Estimates, from a fitted model

compound | ML-estimated Debye temperature Θ_D [K]
PrSbCo4 = 287
SmWC2 = 408
yttrium niobium phosphide YNb4P = 345
Zr-Ni-Sn compound Zr1.1Ni2Sn1.9 = 311
TaSe1.6S0.4 = 201
orthorhombic ScTaZn0.12Co2Sb1.88 (Pmn2_1, orthorhombic) = 368
TaSe1.5S0.5 = 203
Nb-Ga compound NbGa = 394
CoSiTe3 = 206
TiNbVMo = 342
Mg3Sb1.4925Bi0.4975Te0.009Se0.001 = 206
barium iron lanthanum antimonide Ba0.92Fe3.6La0.4Sb12.04 = 284
cubic tin iron telluride Sn0.28Fe0.72Te (Fm-3m, cubic) = 209
ZrZnFe2 = 375
Zr-Ni-Fe compound Zr2Ni0.42Fe0.58 = 236
barium gold germanide BaAuGe3 = 263
Eu3K2Se9Sn3 = 166
BaCrAs2Ru = 257
Ir0.9Bi0.252Sb0.588Se = 286
InBMo = 416
rhombohedral Sr-Ca-Mg compound Sr2CaMg16 (R3m, rhombohedral) = 344
europium cobalt phosphide Eu2Co12P7 = 430
LuGa = 259
TaTe0.08Se1.92 = 195
Nd2Hf2S7 = 288
iron nickel sulfide Fe0.98Ni0.02S1.33 = 319
Ga3Ni8IrPt3 = 334
YIn2Au = 231
AlMg2 = 400
Mn-In compound MnIn2 = 243
tantalum gallium silicide Ta5Ga2Si = 324
Y-In-Ni compound YIn2Ni9 = 339